Approximate values from a learned model for real and hypothetical materials:

| compound | space group | system | theory | remark | result |
|---|---|---|---|---|---|
| interface of InAsP (P content 43.75%) with GaPSb (Sb content 31.25%) on InP(110) | - | - | ML-HSE06+SOC | this method failed a lab check | hole barrier from the first layer into the second -0.31 eV |
| orthorhombic LuNi2Ge | Cmcm, No. 63 | - | ML-DFT (r2SCAN) | - | shear modulus 62 GPa |
| Ir(111)–1L-MoSe2 interface | - | - | ML-r2SCAN+rVV10 | - | unrelaxed work of separation 1.24 J/m² |
| Bi2Te2S(0001) (R-3m)/MgBr2(0001) (P-3m1) | - | - | ML-r2SCAN+rVV10 | this method failed a lab check | work of separation 0.19 J/m² |
| hexagonal AgSi2 | P63/mmc, No. 194 | - | ML-r2SCAN+rVV10 | - | shear modulus 32.2 GPa |
| Rb2PtCl6 | Fm-3m | Pt vacancy | ML-r2SCAN+rVV10 with HSE06 band edges | further charges may be stable | transition level above valence band (0/-1) 2.11 eV |
| tetragonal Ag2CdGeSe4 | I-4, No. 82 | (110) slab | ML-RPBE | - | adsorption energy of N by RPBE 2.25 eV |
| Cu(100)–1L-WSi2N4 interface | - | - | ML-r2SCAN+rVV10 with HSE06 band edges | this method failed a lab check | electron barrier 0.69 eV |
| Rh3Se8 on GaAs(001) | - | - | ML-DFT (r2SCAN) | - | interface energy 0.56 J/m² |
| orthorhombic Si5Ge5C6O32 | I212121, No. 24 | - | ML-DFT (r2SCAN) | - | formation energy -1.95 eV/atom |
| SrPd5(0001) (P6/mmm)/SrZn2As2(0001) (P-3m1) | - | - | ML-r2SCAN+rVV10 | this method failed a lab check | work of separation 2.32 J/m² |
| double-layer BaBr2 | - | - | ML-r2SCAN+rVV10 | this method failed a lab check | work of separation 0.264 J/m² |
| Sr4ScTaO8 | Cmmm | Sc and Ta on each other's sites, charge: 0 | ML-DFT (r2SCAN) | - | energy to exchange two nearby atoms 0.66 eV |
| Cu3Au(111)–1L-SnS2 interface | - | - | ML-r2SCAN+rVV10 with HSE06 band edges | this method failed a lab check | electron barrier 0.18 eV |
| hexagonal Mg2Sc4NO | P63mc, No. 186 | - | ML-hybrid DFT (HSE06) | - | predicted band gap 0.00 eV |
| tetragonal HfGa | P4/mmm, No. 123 | - | ML-DFT (r2SCAN) | - | predicted band gap 0.00 eV |
| amorphous Si24Ga10Se66 | - | - | ML-hybrid DFT (HSE06) | a learned potential made the glass | predicted gap without tail states 2.71 eV |
| orthorhombic AcY7Te8S4 | Imm2, No. 44 | - | ML-DFT (r2SCAN) | - | electronic permittivity by r2SCAN 7.48 |
| hexagonal BaLuCo3GaO7 | P63mc, No. 186 | (0001) slab, from the bulk band edges | ML-hybrid DFT (HSE06) | - | ionization potential 4.69 eV |
| a-Si0.44Zn0.33W0.23O1.9 | - | - | ML-r2SCAN+rVV10 | a learned potential made the glass | Young's modulus 52.0 GPa |
| triclinic Mg2AlGaGe2F2 | P-1, No. 2 | - | ML-DFT (r2SCAN) | - | electronic permittivity by r2SCAN 11.4 |
| LaGe/O-terminated diamond(111) stack | - | - | ML-r2SCAN with HSE06 band edges | this method failed a lab check | electron barrier 3.94 eV |
| monoclinic MnZn3GaNi4Pd9Rh | P21/m, No. 11 | (210) slab | ML-DFT (r2SCAN) | - | surface energy 1.66 J/m2 |
| triclinic CrV(AsO4)2F2 | P-1, No. 2 | - | ML-r2SCAN+U | without LO-TO splitting | highest zone-center phonon 944 cm-1 |